Estimated by a model fitted to DFT

crystal	space group	case	method	result
beta-Si3N4	P63/m	Cd_Si-P_Si pair	estimated HSE06	binding energy associated with Cd_Si(-2) + P_Si(-1) → Cd_Si–P_Si(-3) -0.34 eV
tetragonal GeO2	-	Mn on Ge's site next to a vacancy of Ge	estimated HSE06	fixed-charge binding energy for Mn_Ge(+2) + v_Ge(0) → Mn_Ge–v_Ge(+2) 1.14 eV
bulk hexagonal BN	-	La on B's site next to interstitial H	surrogate HSE06	binding energy of the pair in charge state +1 2.18 eV
theta-Al2O3	C2/m	Sr_Al-V_Al pair	estimated HSE06	binding energy for E_F pinned at the conduction band's bottom -0.67 eV
wurtzite GaN	-	Ge_Ga-Sr_Ga complex	ML-HSE06	association energy for Ge_Ga(+1) + Sr_Ga(-1) → Ge_Ga–Sr_Ga(0) 0.55 eV
4H-SiC	-	B_Si-F_i complex	ML-predicted HSE06	neutral-state association energy 3.51 eV
germanium	-	nearest-neighbour configuration of In occupying one Ge site and Zn occupying one Ge site	ML-estimated HSE06	binding energy (positive if they attract) (Fermi level at the conduction band's bottom) -0.88 eV
zinc-blende GaAs	-	K interstitial next to C substituting for As	estimated HSE06	reaction energy gain for C_As(-1) + K_i(+1) → C_As–K_i(0) 0.31 eV
polar orthorhombic HfO2	-	As substituting for Hf in the first coordination shell of an interstitial Li atom	ML-estimated HSE06	binding energy for all-neutral constituents 3.21 eV
diamond cubic Si	Fd-3m	1NN complex of a single O atom replacing Si with substitutional Sn on the Si site	ML-predicted HSE06	binding energy with the Fermi level at the valence band's top 0.68 eV
low quartz (SiO2)	-	potassium interstitial beside an As_Si substitution	ML-predicted HSE06	reaction energy gain for As_Si(-1) + K_i(-1) → As_Si–K_i(-2) 0.68 eV
zinc-blende ZnSe	F-43m	Be_i defect directly beside Mg at a site normally held by Zn	surrogate HSE06	binding energy in the neutral charge state 0.14 eV
zinc-blende BAs	-	complex of Cu substituting for B and Ga in place of one As atom	ML-estimated HSE06	binding energy (attraction positive) for Cu_B(+1) + Ga_As(0) → Cu_B–Ga_As(+1) 1.22 eV
tungstenite (WS2)	P63/mmc	missing W atom beside a Ca atom occupying a W site	estimated HSE06	binding energy (positive if they attract) (Fermi level at the valence band's top) 2.49 eV
HfZrO4	Pc	Cu on the Hf site beside C substituting for O, an ordered alloy	ML-HSE06	binding energy (positive if they attract) (C_O(+6) + Cu_Hf(-2) → C_O–Cu_Hf(+4)) 3.73 eV
bixbyite Y2O3	-	first-neighbour pair formed by Si occupying one Y site and Ga occupying one Y site	ML-predicted HSE06	E_B (neutral) 0.72 eV
InGaZnO4	P2/m	Nb occupying one Ga site as a nearest neighbour of the Fe-on-Zn substitution, an ordered alloy	ML-HSE06	binding energy associated with Fe_Zn(+1) + Nb_Ga(+2) → Fe_Zn–Nb_Ga(+3) -0.56 eV
β-Ga2O3	-	substitutional Na on the Ga sublattice paired with a Zr_Ga substitution	estimated HSE06	pair binding energy at total charge -1 1.02 eV
In0.5Ga0.5As, with In and Ga in alternate (001) planes (the real alloy is mostly random)	-	Sr in place of one In atom paired with a W atom occupying an In site	ML-estimated HSE06	association energy for Sr_In(-1) + W_In(+2) → Sr_In–W_In(+1) 0.57 eV
bulk 2H-MoS2	-	one La atom in place of a host Mo atom adjacent to Ta on the Mo sublattice	ML-predicted HSE06	binding energy for La_Mo(+1) + Ta_Mo(-1) → La_Mo–Ta_Mo(0) 0.55 eV
zinc-blende InP	F-43m	Cd occupying one In site as a nearest neighbour of Ge on the In sublattice	ML-predicted HSE06	complex binding energy for total charge 0 0.32 eV
baddeleyite (ZrO2)	-	Ni_i-Ni_i pair	estimated HSE06	binding energy for all-neutral constituents 0.51 eV
hafnon, HfSiO4	-	P_O-Ta_Si pair	ML-predicted HSE06	binding energy (positive if they attract) (P_O(-1) + Ta_Si(-1) → P_O–Ta_Si(-2)) 0.45 eV
hexagonal La2O3	-	Sn substituting for La and Si at a site normally held by O side by side	ML-estimated HSE06	complex binding energy, Si_O(+2) + Sn_La(+1) → Si_O–Sn_La(+3) 1.77 eV